README: all listed values are machine-learned estimates of what the stated method would give and should not be cited as calculations or measurements. Some random noise has been added.

Question: For Ba(110) bonded to TaN-ended ε-Fe2N-type Ta2N(10-11) with Si at an areal density of 9.9 nm^-2 in between (remark: not checked against measurements), what is the interfacial work of separation in ML-predicted r2SCAN? Answer: about 1.59 J/m².
Method: ML-predicted r2SCAN+rVV10; property: interfacial work of separation (both surfaces relaxed, impurity retained by the one that binds it more strongly); structure: W(110) on δ-MoN-type MoN(10-11) with Cl at 4.7 atoms per nm² trapped beneath the film (remark: this method has passed no lab check, and failed one on pairs that react); value: 0.77 J/m2.
For V3Ge (relaxed from COD 1538974) on Si(111) with the C_Si substitutional defect at the interface (remark: an idealized interface), we find the ML-predicted r2SCAN energy of segregation (dopant at the optimal interface site minus dopant in the semiconductor) to be about -1.21 eV.
The ML-predicted r2SCAN+rVV10 number for the relaxed work of separation (cost per unit area of detaching the film, with the impurity on the more favourable face) of Ag(111) in contact with Si-ended A15-type V3Si(111) across an interface containing Cl at 1/4 monolayer coverage (remark: this method has passed no lab check, and failed one on pairs that react) is 0.6 J/m².
Estimated relaxed separation energy per unit area for rhombohedral trifluoride-type AlF3(01-12) covered first with 1.33 ML of P and then with Pb(111) (remark: not checked against measurements) (ML-predicted r2SCAN): 0.3 J/m².
For reference, the ML-predicted HSE06 binding energy (drop in energy from two distant neutral defects to one neutral pair) for BN (F-43m) with a single Fe interstitial sitting right next to interstitial vanadium is about 2.8 eV.
Entry for a defect pair in BeO with a single S atom replacing O next to Hf on the Be sublattice: ML-predicted HSE06 binding energy (energy released when two neutral defects form a neutral pair) = about -0.7 eV.
Modelling the W_i defect immediately neighbouring F on the As sublattice in AlAs with ML-predicted HSE06, one finds that the pairing energy (isolated neutral defects minus neutral pair, positive if bound) is 1.7 eV.
For interstitial Na in the interfacial region of CuAl/Si(111) (remark: an idealized interface), the interface segregation energy at the ML-predicted r2SCAN level of theory is -0.98 eV.
Evaluating the solute segregation energy (energy with the dopant at its preferred interface site less that with it in the semiconductor) for an interface between Ni3Si and SiGe(001) containing B substituting for Si (remark: an idealized interface) with ML-predicted r2SCAN gives 0.0 eV.
Here the neutral-interstitial binding energy for one Cu atom in an interstitial position attached to a monovacancy with three P substituted in its first shell in silicon is given by ML-predicted HSE06 as 4.13 eV.
The pairing energy (isolated neutral defects minus neutral pair, positive if bound) for one Ru atom in place of a host Si atom immediately neighbouring Fe at an interstitial site in SiGe, according to ML-predicted HSE06, is 1.3 eV.
Note that the ML-predicted r2SCAN+rVV10 work of separation (relaxed separated slabs minus the joined interface, per unit area, with the impurity on its preferred side) for a layer of Ta(110) on a substrate of wurtzite-type GaN(10-10) with 11.4 atoms/nm² of P sandwiched between them (remark: this method failed its lab check) is 0.8 J/m².
